Rough figures, taken from calculations and perturbed at random

Au, diffusion of Au-site Si via Au vacancies by approximate r²SCAN => migration barrier in all three dimensions 0.2 eV
HfZrO4 in Pc, Al on Hf's site next to Si on Hf's site, an ordered alloy by approximate HSE06 (remark: some electrons of Al_Hf–Si_Hf(-3) may be the host's own; some electrons of Si_Hf(-2) may be the host's own) => binding energy of the complex for (Al_Hf–Si_Hf)³⁻ formed from Al_Hf⁻ + Si_Hf²⁻ (positive = bound) 0.85 eV